Machine-learning estimates, not calculations

{"compound": "rhombohedral Bi₂Te₂S(0001)/mullite-type Bi₂Al₄O₉(001) stack", "method": "surrogate r2SCAN+rVV10", "interfacial work of separation [J m-2]": 0.2}
{"compound": "hexagonal pentatitanium trisilicide (10-10)/hexagonal tungsten carbide (10-10) stack", "method": "surrogate r2SCAN+rVV10", "interfacial work of separation [J m-2]": 5.1}